Estimates for ideal, clean interfaces

crystal  theory  remark  result
film of Rh (111) [Fm-3m] on RbHoSe2 (11-20) [R-3m]  estimated r2SCAN+rVV10  this method failed a lab check: work of separation  work of separation (WoS) 1.7 J/m2
film of Ra (110) [Im-3m] on PtSi (101) [Pnma]  estimated r2SCAN+rVV10  -  work of separation (WoS) 2 J/m2
C2/c BiVO4(010) on I41/a CaZnF4(001)  estimated r2SCAN+rVV10  -  work of separation (WoS) 1.3 J/m2
Pnma ThS2(001) on Cmc21 Si2N2O(110)  estimated r2SCAN+rVV10  -  work of separation (WoS) 1.4 J/m2
film of Nb4O5 (201) [P42/nmc] on Pt2Si3 (0001) [P63/mmc]  estimated r2SCAN+rVV10  -  work of separation (WoS) 2 J/m2
I4/mmm Gd2BiO2(001) on Cmcm Pd3Te2(021)  estimated r2SCAN+rVV10  -  work of separation (WoS) 2.4 J/m2
film of AuSn (10-10) [P63/mmc] on SrGeTeO6 (11-20) [P312]  estimated r2SCAN+rVV10  this method failed a lab check: work of separation  work of separation (WoS) 1.5 J/m2
film of Re (0001) on LaGaO3 (100) (orthorhombic perovskite structure)  estimated r2SCAN+rVV10  this method failed a lab check: a work of adhesion's change between two substrates  interfacial cleavage energy 1.8 J/m2
film of Ir (111) [Fm-3m] on Ca4P2O (110) [I4/mmm]  estimated r2SCAN+rVV10  this method failed a lab check: work of separation  work of separation (WoS) 1.4 J/m2
Y(0001) on LaAlO3(10−14) (rhombohedral perovskite structure)  estimated r2SCAN+rVV10  this method failed a lab check: a work of adhesion's change between two substrates  interfacial cleavage energy 2.1 J/m2
film of NiAl (111) [Pm-3m] on Rh (111) [Fm-3m]  estimated r2SCAN+rVV10  -  work of separation (WoS) 4.4 J/m2
film of ZrO2 (110) [Pca21] on CuAlS2 (110) [I-42d]  estimated r2SCAN+rVV10  -  work of separation (WoS) 1.6 J/m2
film of LaAlO3 (11-20) [R-3c] on Xe (110) [Fm-3m]  estimated r2SCAN+rVV10  -  work of separation (WoS) 0.2 J/m2
film of ZrTe3 (10-1) [P21/m] on K3Sb (10-10) [P63/mmc]  estimated r2SCAN+rVV10  this method failed a lab check: work of separation  work of separation (WoS) 0.6 J/m2
film of PtSn2 (111) [Fm-3m] on CuAlSe2 (110) [I-42d]  estimated r2SCAN+rVV10  this method failed a lab check: work of separation  work of separation (WoS) 0.6 J/m2
film of MgCu2 (111) [Fd-3m] on AlF3 (0001) [R-3c]  estimated r2SCAN+rVV10  this method failed a lab check: work of separation  work of separation (WoS) 1.4 J/m2
film of PbF2 (110) [Fm-3m] on SrMg2Bi2 (0001) [P-3m1]  estimated r2SCAN+rVV10  -  work of separation (WoS) 0.9 J/m2
film of Sb2Te (0001) [P-3m1] on TiIr3 (110) [Pm-3m]  estimated r2SCAN+rVV10  -  work of separation (WoS) 3.1 J/m2
film of GeO2 (100) [P42/mnm] on SrMg2As2 (10-11) [P-3m1]  estimated r2SCAN+rVV10  -  work of separation (WoS) 0.7 J/m2
film of SrPd5 (0001) [P6/mmm] on YMg (111) [Pm-3m]  estimated r2SCAN+rVV10  -  work of separation (WoS) 5 J/m2
Fm-3m Ni(111) on Pnnm CaBr2(110)  estimated r2SCAN+rVV10  this method failed a lab check: work of separation  work of separation (WoS) 0.5 J/m2
film of Ta2C (01-11) [P-3m1] on V (110) [Im-3m]  estimated r2SCAN+rVV10  -  work of separation (WoS) 4.8 J/m2
Fm-3m Cu(111) on Cmcm BaZnOS(110)  estimated r2SCAN+rVV10  this method failed a lab check: work of separation  work of separation (WoS) 1.4 J/m2
Pm-3m HfRu(110) on C2/m Nb2Se(100)  estimated r2SCAN+rVV10  -  work of separation (WoS) 2.7 J/m2
Ba(110) on TiO2-ended BaTiO3(001) (cubic perovskite structure)  estimated r2SCAN+rVV10  this method failed a lab check: a work of adhesion's change between two substrates  interfacial cleavage energy 2.3 J/m2
film of NbN (100) [Fm-3m] on ZnSe2 (100) [Pa-3]  estimated r2SCAN+rVV10  this method failed a lab check: work of separation  work of separation (WoS) 1.4 J/m2
P42/mnm CrO2(101) on R-3m Ti5Al2C3(0001)  estimated r2SCAN+rVV10  -  work of separation (WoS) 5.3 J/m2
film of Cd (0001) on TiO2 (110) (brookite structure)  estimated r2SCAN+rVV10  this method failed a lab check: a work of adhesion's change between two substrates  interfacial cleavage energy 0.6 J/m2
film of Hf5Al3N (10-10) [P63/mcm] on NiSb2 (110) [Pnnm]  estimated r2SCAN+rVV10  -  work of separation (WoS) 2.9 J/m2
Fm-3m Ir(111) on I41md NbAs(001)  estimated r2SCAN+rVV10  -  work of separation (WoS) 5.8 J/m2
film of TiAl (110) [P4/mmm] on BeSe (110) [F-43m]  estimated r2SCAN+rVV10  this method failed a lab check: work of separation  work of separation (WoS) 0.9 J/m2
film of Cu2ZnSnS4 (001) [I-4] on SrO (100) [Fm-3m]  estimated r2SCAN+rVV10  -  work of separation (WoS) 1.2 J/m2